Estimates from a network trained on simulations (not simulated directly)

With ML-r2SCAN meta-GGA, we obtain for Sn₂ThCd₂O₈ (P2₁, monoclinic) a modulus of elasticity of 153 GPa.
Calculations on Bi₃Zn₂MgEr₃ (P3̄, trigonal) with ML-r2SCAN meta-GGA yield a modulus of elasticity of 75 GPa.